Within ML-HSE06+SOC, In0.875Al0.125P0.25Sb0.75/GaSb, strained to Al0.5625Ga0.4375Sb (001) (remark: this method failed a lab check) is found to have a valence band step from GaSb to In0.875Al0.125P0.25Sb0.75 of -0.06 eV.

Within ML-DFT (r2SCAN), amorphous In2O3–SnO2–SiO2 (28.2 mol% In2O3, 38.5 mol% SnO2, 33.3 mol% SiO2) (remark: a learned potential made the glass) is found to have a dielectric constant κ (static) of 12.2.

Bi3Tl3Li2P2S15 [P21/m] was studied in ML-r²SCAN+rVV10, where its hole eff. mass equals 1.86 m_e.

HfMgGe3O9 [P-1] was studied in ML-DFT (r2SCAN), where its ε∞ (r2SCAN) equals 3.82.

the potassium lithium gallium chloride KLi2GaCl6 [C2] was studied in ML-hybrid DFT (HSE06), where its estimated E_gap equals 5.62 eV.

C24H24HfFe6O4 [P-1] was studied in ML-r²SCAN+rVV10, where its enthalpy of formation equals -0.14 eV atom⁻¹.

Mg8Cd8Zn16Se31S [Cm] was studied in ML-HSEsol, where its enthalpy of formation equals -0.95 eV atom⁻¹.

BaMg2Si3O9 [Ima2] was studied in ML-DFT (r2SCAN), where its electron effective mass equals 0.46 m_e.

Within ML-r²SCAN and r²SCAN+rVV10, the potassium scandium uranium telluride K2ScUTe4 [P2/m] is found to have a static k value of 14.1.

Ta(100) deposited on MgCN2(01-12), coincidence cell 2 was studied in ML-r²SCAN+rVV10 (remark: this method failed a lab check), where its ideal work of separation (W_sep) equals 1.13 J/m2.

Interstitial N in HgCd2Te3 [Cmc21] (in the growth that favours it most) was studied in ML-r²SCAN+rVV10 with HSE06 band edges (remark: further charges may be stable), where its defect formation energy at mid-gap equals 4.30 eV.

intermetallic Nd3Pt4 [R-3] was studied in ML-DFT (r2SCAN), where its shear modulus equals 27.6 GPa.

Within ML-DFT (r2SCAN), intermetallic Gd3Ni8Sn4 [P63mc] is found to have an estimated E_gap of 0.00 eV.

Within ML-r²SCAN+rVV10, LaKP2S6 [P21/c] is found to have a bulk elastic modulus of 26.3 GPa.

K3AgAs6W6 [P-1] was studied in ML-DFT (r2SCAN), where its shear modulus equals 25.9 GPa.

Within ML-DFT (r2SCAN), a Zr5Si2C2N6(10-14) slab [R-3m] is found to have a WF of 3.36 eV.

a TiTeS(211) slab [F-43m] was studied in ML-r²SCAN+rVV10, where its surface formation energy equals 0.43 J/m2.

A (130) slab of potassium lithium fluoride KLiF2 [Cmcm] was studied in ML-DFT (r2SCAN), where its surface formation energy equals 0.39 J/m2.

Ca4Sr7TeSe10 [C2/c] (at a temperature of 300 K) was studied in ML-r²SCAN+rVV10, where its lattice thermal conductivity κ_pure of isotopically pure material equals 6.2 W m-1 K-1.

Within ML-DFT (r2SCAN), Cu and V on each other's sites in MgCuV2O7 [Pnma] (charge: 0) is found to have an energy required to interchange two atoms on nearby lattice sites of 2.67 eV.

the titanium germanide Ti5Ge4 [P41212] was studied in ML-DFT (r2SCAN), where its electrical resistivity at 300 K equals 101 μΩ-cm.

amorphous Hf0.7Si0.3O1.22N0.52 was studied in ML-r²SCAN+rVV10 (remark: a learned potential made the glass), where its gravimetric density equals 7.81 g/cm^3.

Within ML-r²SCAN+D4, Sc4Se3TeCl4 [P2/c] is found to have a shear modulus of 14.8 GPa.

Within ML-DFT (r2SCAN), a full-Heusler GaVRu2(111) slab is found to have a surface formation energy of 3.23 J/m2.

Within ML-r²SCAN and HSE06, the calcium niobium fluoride CaNbF6 [P-1] is found to have a static k value of 5.54.

An isolated Sn solute atom in gold (Au) was studied in ML-DFT (r2SCAN), where its enthalpy of dissolution of the solute from its elemental form equals 0.10 eV.

Within ML-DFT (r2SCAN), intermetallic Ti4WRu5 [P4/mmm] is found to have a free-carrier plasma frequency of 3.96 eV.

Within ML-DFT (r2SCAN), intermetallic Ba2IrAu [P21/m] is found to have an enthalpy of formation of -0.44 eV atom⁻¹.

intermetallic Fe45Co21Ni14 [P-1] was studied in ML-DFT (r2SCAN), where its estimated E_gap equals 0.00 eV.

Within ML-r²SCAN+rVV10 with HSE06 band edges, NbRh3(100) on BaO2H2(10-1) (remark: this method failed a lab check) is found to have a Schottky barrier height for electrons of 1.99 eV.

Within ML-r²SCAN+rVV10, amorphous As52Se26S22 (remark: a learned potential made the glass) is found to have a gravimetric density of 3.99 g/cm^3.

Ca3TeSe2 [Cmc21] (temperature: 300) was studied in ML-DFT (r2SCAN), where its isotropic average of the lattice thermal conductivity tensor at 300 K without isotopic disorder (phonon Boltzmann equation, r2SCAN meta-GGA) equals 2.89 W m-1 K-1.